At the ML-r2SCAN level, orthorhombic B₁₂Bi₂Pt₁₀Ta₉(012) (space group Immm, no. 71) shows a WF of 4.6 eV.
According to ML-r2SCAN, CoAu on amorphous ZrO2 (remark: a learned potential made the glass) has an unrelaxed work of adhesion of 0.8 J m⁻².
At the ML-LDA level, a neutral vacant W site (VW) in monoclinic PbScTi₇W₂₁ (space group Pc, no. 7) (W-rich chemical potentials) shows an E_f of 2.8 eV.
At the ML-r²SCAN+rVV10 with HSE06 band edges level, trigonal La₂O₃(0001)/rhombohedral KPrO₂(0001) (remark: 4f levels left out) shows a valence-band edge of the film above that of the substrate of -3.5 eV.
At the ML-r²SCAN+rVV10, averaged at 300 K level, hexagonal O₃ScY (space group P6₃cm, no. 185) shows a ⟨mh*⟩ of 2.6 m_0.
According to ML-RPBE, tetragonal As₂Cd₄Zr(211) (space group P4₂/mnm, no. 136) has an E_ads(H) from RPBE of -0.1 eV.
At the ML-PBEsol level, cubic AlCa₈Ge₃ (space group Pm3̄m, no. 221) shows a bulk modulus of 35 GPa.
According to ML-r2SCAN, tetragonal CaO₂V₂ (space group I4₁/amd, no. 141) has a clamped-ion permittivity ε∞ computed with the r2SCAN functional of 10.